# Properties predicted by machine learning for known or invented materials (not calculations)

Calculations on amorphous Si0.82Mg0.13Ti0.05OxNy (N/(N+O) = 0.18) with ML-HSE06 (remark: a learned potential made the glass) yield a predicted E_gap (incl. tail states) of 3.69 eV.
Calculations on amorphous Mg43La27Al25As5 oxide with ML-r²SCAN (remark: a learned potential made the glass) yield a predicted E_gap (incl. tail states) of 3.77 eV.
With ML-r²SCAN, we obtain for amorphous Si0.75Al0.18Sc0.07OxNy (N/(N+O) = 0.08) (remark: a learned potential made the glass) a predicted E_gap (incl. tail states) of 3.86 eV.
With ML-r²SCAN, we obtain for amorphous Si0.71Ta0.2Y0.09OxNy (N/(N+O) = 0.3) (remark: a learned potential made the glass) a predicted E_gap (incl. tail states) of 2.65 eV.